Estimates for ideal, clean interfaces

[estimated r²SCAN+rVV10] Pm-3m Ca3PN(110) on P63/m LaBr3(11-20): work of separation per unit area = 0.61 J m⁻²
[estimated r²SCAN+rVV10] film of Cu3Au(110) [Pm-3m] on RbBr(100) [Fm-3m] (remark: this method failed a lab check: work of separation): work of separation per unit area = 0.44 J m⁻²
[estimated r²SCAN+rVV10] film of Co(0001) on α-MoB-structured WB(112) (remark: this method has passed no lab check, and failed one on pairs that react): interface separation energy = 4.32 J m⁻²
[estimated r²SCAN+rVV10] I4/mmm HfH2(112) on Im-3m Mo(100): work of separation per unit area = 4.36 J m⁻²